Formula  Space group  Case  Method  Remark  Result
CaAgCuBr4  P42/mnm  -  ML-r²SCAN  -  enthalpy of formation -1.13 eV per atom
CaB  Cmcm  -  ML-r2SCAN, quasi-harmonic to first order  -  mean linear thermal expansion coefficient at 300 K from r2SCAN 13.9 ppm/K
Fe<sub>4</sub>Pt<sub>5</sub>Ga  P4/mmm  -  ML-r²SCAN  -  plasma frequency ω<sub>p</sub> 5.78 eV
I-4 ZnGa2Se4(100) on Pm-3m BaZrO3(100)  -  -  ML-r2SCAN+rVV10  this method failed a lab check  W<sub>sep</sub> 0.29 J/m2
Ba<sub>2</sub>CuCl<sub>6</sub>  P2<sub>1</sub>/c  -  ML-r2SCAN+U+rVV10  -  effective mass of electrons 20.8 m0
NaCaSnCl<sub>5</sub>  Cm  Ca-site vacancy (V<sub>Ca</sub>)  ML-HSE06  further charges may be stable  (0/+1) level relative to the valence band maximum 0.42 eV
Zn<sub>4</sub>OBr<sub>6</sub>  P6<sub>3</sub>mc  -  ML-r2SCAN and r2SCAN+rVV10  -  high-frequency dielectric constant 3.71
Ca<sub>2</sub>Pt<sub>7</sub>PdAs<sub>3</sub>  I-4m2  -  ML-r²SCAN  -  compression modulus 153 GPa
Sc<sub>6</sub>WO<sub>12</sub>  R-3  Cl incorporated on the O sublattice (Cl<sub>O</sub>), in the growth environment that most promotes this defect  ML-r2SCAN with HSE06 band edges  further charges may be stable  defect formation energy with E<sub>F</sub> halfway between the VBM and CBM 1.16 eV
P6/mmm YGa2(10-11) on P-4m2 AlGaAs2(112) [zincblende (110)]  -  -  ML-r2SCAN+rVV10 with HSE06 band edges  this method failed a lab check  Schottky barrier Φ<sub>n</sub> 0.81 eV
glassy Si<sub>26.7</sub>Sr<sub>9.9</sub>O<sub>63.4</sub>  -  -  ML-HSE06  a learned potential made the glass  predicted E<sub>g</sub> including tail states 5.39 eV
(112)-oriented Pd<sub>8</sub>In<sub>2</sub>As surface  P4/mmm  -  ML-r²SCAN  -  workfunction 4.69 eV